ML-DFT (r2SCAN) gives Ca2MnAl18Ni in Cc an imaginary part of the dielectric constant due to interband transitions at 1.25 eV of 56.7.